# A fitted model's guesses for known or invented materials

InxAl1−xP (x = 0.9375)/HgxCd1−xS (x = 0.0625) heterojunction, coherently strained to (001)-oriented AlAs0.5Sb0.5 by ML-HSE06 with spin–orbit coupling (remark: this method failed a lab check) -> barrier height for electrons going from the first layer to the second layer -0.35 eV
tetragonal Tl3Sc(VO4)2 (I-4) by ML-HSE06 -> estimated VBM–CBM gap 4.02 eV
monoclinic VMoRh3 (C2/c) by ML-r2SCAN -> estimated VBM–CBM gap 0.00 eV
melt-quenched amorphous hafnium silicon aluminum oxide (Si/(Hf+Si+Al) = 0.33, Al/(Hf+Si+Al) = 0.29) by ML-r2SCAN+rVV10 (remark: a learned potential made the glass) -> dens. 5.35 g/cm³
rhombohedral Zr2CrPtSi (R3m) by ML-r2SCAN, quasi-harmonic to first order -> direction-averaged linear expansion coefficient α_L(300 K) computed with the r2SCAN functional 8.3 ppm/°C
TaIr2AlSn2 (I-42d) by ML-r2SCAN+rVV10 -> compression modulus 172 GPa
bismuth selenide (0001) [R-3m]/lanthanum bromide (10-10) [P63/m] junction by ML-r2SCAN+rVV10 with HSE06 band edges -> barrier height for holes going from the film to the substrate 1.83 eV
tetragonal ordered Al0.25Ga0.75PdPbS4 (I-4) by ML-r2SCAN -> static dielectric constant ε_0 29.4
Si21Ti12.3O66.7 glass by ML-HSE06 (remark: a learned potential made the glass) -> estimated energy gap including band tails 4.68 eV
monoclinic ordered Sc2Se1.5S1.5 (P21/m), S_{Se} by ML-r2SCAN+rVV10 with HSE06 band edges (remark: further charges may be stable) -> (0/-1) thermodynamic transition level above the valence band edge 1.91 eV
monoclinic Na3In2F8 (C2/m) by ML-r2SCAN+rVV10 (remark: without LO-TO splitting) -> highest optical phonon frequency at Γ 444 cm-1
triclinic CuNi2(PO4)2 (P-1) by ML-HSE06 -> estimated VBM–CBM gap 3.80 eV